Calculated results with some random noise added

SiC (space group F-43m), P migration by the vacancy mechanism, 3C, on Si's site, paired with a vacancy of Si, charge 0, unpaired electrons: 1 | approximate DFT-r2SCAN | migration barrier for 3D percolation 4.43 eV
rhombohedral YOF, diffusion of interstitial Zn, q = 0 | approximate DFT-HSE06 | ΔE_m for migration in the (0 0 1) plane 1.09 eV